Estimates for ideal, clean interfaces

Compound  Method  Remark  Work of separation [J/m²]
tetragonal XeF2(101) deposited on triclinic In4Sn3O12(001)  ML-r2SCAN+rVV10  -  0.52
trigonal La2O3(01-11) deposited on hexagonal CuAlO2(10-10)  ML-r2SCAN+rVV10  -  1.06
I4/mcm Co2B(101) on P42/mnm Bi2MgO6(100)  ML-r2SCAN+rVV10  this method failed a lab check: work of separation  3.42
cubic AlSb(110) deposited on cubic BN(110)  ML-r2SCAN+rVV10  -  0.53
orthorhombic RuB2(001) deposited on WC-type MoP(0001)  ML-r2SCAN+rVV10  -  4.8
orthorhombic Pt3Ge2(100) deposited on trigonal SrSb2O6(10-11)  ML-r2SCAN+rVV10  this method failed a lab check: work of separation  1.25
Pm-3n V3Sb(111) on Pm-3m LaB6(111)  ML-r2SCAN+rVV10  -  3
hexagonal Ti2GaC(0001) deposited on rhombohedral NaScO2(0001)  ML-r2SCAN+rVV10  this method failed a lab check: work of separation  0.73
tetragonal CoGa3(111) deposited on cubic MgPd(111)  ML-r2SCAN+rVV10  -  2.93
hexagonal Cr2AlC(0001) deposited on trigonal Er2O2Se(0001)  ML-r2SCAN+rVV10  this method failed a lab check: work of separation  2.1
Os(0001) on top of B-type pentoxide-type Ta2O5(100)  ML-r2SCAN+rVV10  this method failed a lab check: a work of adhesion's change between two substrates  1.3
tetragonal TmOI(001) deposited on monoclinic V2Se9(110)  ML-r2SCAN+rVV10  -  0.15
hexagonal TaB2(10-12) deposited on tetragonal SnO2(100)  ML-r2SCAN+rVV10  this method failed a lab check: work of separation  3.05
Pm-3m YPt3(100) on Pnma NiSi(111)  ML-r2SCAN+rVV10  -  4.26
cubic LaRh2(110) deposited on orthorhombic In4Te3(010)  ML-r2SCAN+rVV10  this method failed a lab check: work of separation  1.41
tetragonal Ir3Si(101) deposited on monoclinic InNbO4(010)  ML-r2SCAN+rVV10  this method failed a lab check: work of separation  1.72